Estimated by a model fitted to DFT

Q: What does ML-estimated r²SCAN+rVV10 give for orthorhombic Ag3Sn (001) deposited on wurtz-stannite Cu2CdSiS4 (110) (remark: this method failed a lab check: work of separation)?
A: The ideal work of separation is 0.63 J m⁻².

Task: estimate the ML-estimated r²SCAN+rVV10 result for Pm-3m PdCu3(110) on Cmcm HfSi2(021).
Answer: ideal work of separation 3.3 J m⁻²

Q: What does ML-estimated r²SCAN+rVV10 give for perovskite Ti3AlC (100) deposited on orthorhombic Cu2SnTe3 (010)?
A: The ideal work of separation is 2.17 J m⁻².

Q: What does ML-estimated r²SCAN+rVV10 give for monoclinic niobium diantimonide (20-1) deposited on α-Cr2O3 (01-12) (remark: this method failed a lab check: work of separation)?
A: The ideal work of separation is 1.09 J m⁻².

Q: What does ML-estimated r²SCAN+rVV10 give for rock-salt PaAs (100) deposited on cubic calcium sulfide (100) (remark: this method failed a lab check: work of separation)?
A: The ideal work of separation is 1.51 J m⁻².

Task: estimate the ML-estimated r²SCAN+rVV10 result for cubic LaRh2 (111) deposited on cubic SiC2N4 (100) (remark: this method failed a lab check: work of separation).
Answer: ideal work of separation 1.12 J m⁻²

Task: estimate the ML-estimated r²SCAN+rVV10 result for hexagonal yttrium diboride (10-10) deposited on orthorhombic dicalcium stannide (001) (remark: this method failed a lab check: work of separation).
Answer: ideal work of separation 2.34 J m⁻²

Q: What does ML-estimated r²SCAN+rVV10 give for tetragonal VNi3 (001) deposited on B20 PdGa (100)?
A: The ideal work of separation is 3.87 J m⁻².